Estimates for ideal, clean interfaces

ML-predicted r²SCAN+rVV10 predicts that cubic TbMg(110) on a cubic NbRuSb(110) substrate (remark: this method failed a lab check: work of separation) has a separation work of 2.64 J/m².
ML-predicted r²SCAN+rVV10 predicts that corundum-structured In2O3(0001) with a Ta(110) overlayer (remark: this method failed a lab check: a work of adhesion's change between two substrates) has an ideal work of separation (W_sep) of 3.63 J/m².